A fitted model's guesses for materials that may not exist (not first-principles results)

Calculations on monolayer MoSSe (S side down) on Al(110) with ML-r²SCAN+rVV10 with HSE06 band edges (remark: this method failed a lab check) yield an electron injection barrier of 0.3 eV.

Calculations on the (110) surface of MnPdHg [I4mm] with ML-DFT-r2SCAN yield a work function φ of 4.4 eV.

Calculations on Rb$_6$HCl$_5$ [C2/m] with ML-r²SCAN and r²SCAN+rVV10 yield a high-frequency dielectric constant of 2.3.

With ML-DFT-r2SCAN, we obtain for Br solute in Co at 600 K a ΔG$_{seg}$ at grain boundaries of -1.2 eV.

With ML-r²SCAN+rVV10, we obtain for the gallium chromium sulfide GaCr$_3$S$_5$ [P1] (at 300 K) an isotopically pure lattice thermal conductivity of 3.2 W/mK.

Calculations on melt-quenched amorphous Li–Ag–Se (39 at.% Li, 26 at.% Ag and 35 at.% Se) with ML-r²SCAN+rVV10 (remark: a learned potential made the glass) yield a ΔE$_f$ of -0.7 eV/atom.

Calculations on a dilute Mn impurity in fcc silver with ML-DFT-r2SCAN yield an enthalpy of solution from the pure element of 0.2 eV.

With ML-r²SCAN+rVV10 with HSE06 band edges, we obtain for I4/mmm Rb2CaH4(001) on Pbam Bi2Al4O9(001) a valence band step from Bi$_2$Al$_4$O$_9$ to Rb$_2$CaH$_4$ of 0.4 eV.

Calculations on melt-quenched amorphous Ga–Si–As–Te (18 at.% Ga, 21 at.% Si, 7 at.% As and 54 at.% Te) with ML-r²SCAN+rVV10 (remark: a learned potential made the glass) yield a ΔE$_f$ of -0.1 eV/atom.

Calculations on the (102) surface of lithium gallium tantalum nitride LiGa$_2$TaN$_4$ [I$\bar{4}$] with ML-DFT-r2SCAN yield a surface energy γ of 1.9 J m-2.

With ML-r²SCAN+U, we obtain for the thallium cobalt fluoride Tl$_3$Co$_2$F$_9$ [C2] an E$_f$ of -2.1 eV/atom.

With ML-DFT-r2SCAN, we obtain for the Fe-Ru-Sn compound FeRuSn$_2$ [P2$_1$/m] an E$_f$ of 0.0 eV/atom.